FeS (#129), (100) surface, from the bulk band edges | ML-HSE06 | conduction band minimum below the vacuum level: 3.97 eV
BaAgB9O15 (#161) | ML-r²SCAN shifted to the HSE06 gap | direct absorption edge (α = 1 μm⁻¹): 6.57 eV
Pt8Ge (#139) | ML-PBEsol | net magnetic moment μ: 0.000 Bohr magnetons per atom
LaCsS2 (#166) | ML-r²SCAN + SOC | r²SCAN bandgap including SOC: 2.74 eV